# Surrogate-model predictions for known or invented materials

* Ca2AsF (space group Cmce), (001) surface, from the bulk band edges: ML-HSE VBM depth below vacuum 3.29 eV
* Na2PtS8O26 (space group P-1), (001) surface, from the bulk band edges: ML-r²SCAN VBM depth below vacuum 7.36 eV
* Ho4MgAlSbS7 (space group Pca21): ML-r2SCANh static dielectric constant 16.1
* gallium sesquitelluride (space group I41md), Ga_i: ML-DD-RSH-CAM (remark: further charges may be stable) (1+/0) CTL above the VBM 1.93 eV
* Li3TaO4 (space group I-43m), W on Ta's site: ML-r2SCAN with HSE06 band edges (remark: further charges may be stable) (0/1−) CTL above the VBM 5.03 eV
* InSc3N4 (space group P3m1), V_N: ML-HSE (remark: further charges may be stable) (1+/0) CTL above the VBM 1.62 eV
* amorphous Fe94P6: ML-r²SCAN (remark: a learned potential made the glass; the modulus is about 15% above a fully relaxed glass's) elastic modulus (E) 146 GPa
* non-crystalline Si0.84Ta0.1Sc0.06O1.677N0.229: ML-HSE (remark: a learned potential made the glass) estimated bandgap energy with band tails included 4.26 eV
* ZnRh2SiS6 (space group P42/nmc): ML-r2SCAN+rVV10 m_h* 1.63 m₀
* hexagonal MoTe2 (0001) with a rhombohedral Sr2NBr (10-14) overlayer: ML-r2SCAN+rVV10 with HSE06 band edges ΔE_v (Sr2NBr relative to MoTe2) 0.31 eV
* Si15H11NO2 (space group P21): ML-r2SCAN+rVV10 m_h* 1.52 m₀
* In0.8125Ga0.1875As/Cd0.375Mg0.625S0.75Se0.125Te0.125 heterojunction, pseudomorphic on InP(110): ML-HSE06+SOC (remark: this method failed a lab check) ΔE_v (In0.8125Ga0.1875As relative to Cd0.375Mg0.625S0.75Se0.125Te0.125) 1.39 eV
* a-Ta62Si19B19: ML-r²SCAN (remark: a learned potential made the glass; the modulus is about 15% above a fully relaxed glass's) elastic modulus (E) 223 GPa
* Lu2BiSc(BO3)4 (space group P1): ML-r²SCAN shear elastic modulus 56 GPa
* LaScNi2Sn2 (space group P-3m1): ML-r²SCAN estimated band gap E_g 0.00 eV
* K2NaInP2 (space group Ibam): ML-G0W0 with spin-orbit coupling estimated band gap E_g 2.19 eV
* PdCu3As (space group P4/nmm): ML-r²SCAN B_0 136 GPa
* PbZr0.25Ti0.75O3/PbZr0.75Ti0.25O3 heterojunction, pseudomorphic on YScO3(001): an ML model of a dielectric-dependent hybrid+SOC (remark: this method failed a lab check) ΔE_v (PbZr0.25Ti0.75O3 relative to PbZr0.75Ti0.25O3) 0.05 eV
* K2GeTe3O12 (space group R-3m): ML-r²SCAN effective mass of electrons 0.34 m₀
* Ga16O31 (space group Fmm2), (100) surface: ML-r²SCAN surface energy γ 0.88 J/m^2
* AgTa2S4 (space group P63/mmc): ML-r2SCAN, from the Fermi surface average plasma frequency ω_p 2.61 eV
* hexagonal TiB2 (0001) on a β-Ba2TiO4 (001) substrate: ML-r2SCAN+rVV10 with HSE06 band edges (remark: this method failed a lab check) E_c − E_F at the interface 2.92 eV
* Te3HSe3N2Cl (space group P21/c): ML-r2SCAN+rVV10 m_h* 1.45 m₀
* Bi2ZnCrO6 (space group P1): ML-r2SCAN+U shear elastic modulus 36.7 GPa